Machine-learning estimates, not calculations

Formula	Theory	Remark	Ideal work of separation [J/m2]
film of hexagonal TaB$_2$ (10$\bar{1}$2) on hcp Er (0001)	ML-r²SCAN+rVV10	-	3.98
film of α-W (100) on tetragonal CdSiAs$_2$ (110)	ML-r²SCAN+rVV10	this method failed a lab check: work of separation	3.35
film of rhombohedral NaNO$_3$ (10$\bar{1}$1) on monoclinic Lu$_2$WO$_6$ (100)	ML-r²SCAN+rVV10	-	1.27
film of hexagonal WC (10$\bar{1}$1) on face-centered cubic Ag (111)	ML-r²SCAN+rVV10	-	2.73
Ni(111) on TaN-ended Ta2N(11−21) (ε-Fe2N structure)	ML-r²SCAN+rVV10	this method has passed no lab check, and failed one on pairs that react	4.48
R-3m Bi(0001) on P21/c SrBiO3(011)	ML-r²SCAN+rVV10	this method failed a lab check: work of separation	0.52
film of orthorhombic ThSe$_2$ (100) on trigonal Te (10$\bar{1}$0)	ML-r²SCAN+rVV10	-	0.21
film of tetragonal FePt (001) on face-centered cubic Ag (100)	ML-r²SCAN+rVV10	-	2.73
Ta (110) coating on NiGe (210)	ML-r²SCAN+rVV10	this method has passed no lab check, and failed one on pairs that react	3.56
film of β-MoTe$_2$ (001) on wurtzite-stannite Cu$_2$ZnSiS$_4$ (010)	ML-r²SCAN+rVV10	this method failed a lab check: work of separation	0.44
film of face-centered cubic Pd (100) on orthorhombic Sr$_2$In$_2$O$_5$ (100)	ML-r²SCAN+rVV10	this method failed a lab check: work of separation	1.82
film of L12 VRh$_3$ (100) on cubic K$_2$Pt (111)	ML-r²SCAN+rVV10	this method failed a lab check: work of separation	1.97
film of tetragonal ZnSiAs$_2$ (100) on tetragonal Cu$_2$CdSnS$_4$ (001)	ML-r²SCAN+rVV10	-	0.4
film of tetragonal Nb$_5$Se$_4$ (100) on C49 ZrSi$_2$ (010)	ML-r²SCAN+rVV10	-	1.1
film of face-centered cubic Pd (100) on monoclinic HfSe$_3$ (001)	ML-r²SCAN+rVV10	this method failed a lab check: work of separation	1.67
Pm-3m TaIr3(100) on I41/a SrMoO4(101)	ML-r²SCAN+rVV10	this method failed a lab check: work of separation	0.97
film of CuAu-I-type MnPt (101) on cubic BaMoO$_3$ (100)	ML-r²SCAN+rVV10	-	2.16
film of tetragonal CoGa$_3$ (001) on cubic LuS (100)	ML-r²SCAN+rVV10	-	1.96
Pm-3n V3Ge(100) on C2/m Nb2Se(001)	ML-r²SCAN+rVV10	-	2.2
film of trigonal SrMg$_2$Bi$_2$ (10$\bar{1}$1) on orthorhombic CsCuO (010)	ML-r²SCAN+rVV10	-	0.52
film of monoclinic Nb$_2$Se$_3$ (10$\bar{1}$) on tetragonal TiAl$_3$ (101)	ML-r²SCAN+rVV10	-	1.37
film of monoclinic CuAl (10$\bar{1}$) on cubic LaMg (100)	ML-r²SCAN+rVV10	-	2.72
film of orthorhombic SrSn (010) on orthorhombic Ca$_2$SiO$_4$ (100)	ML-r²SCAN+rVV10	this method failed a lab check: work of separation	0.98
film of cubic Rb$_3$AuO (110) on cubic Ge (110)	ML-r²SCAN+rVV10	-	0.63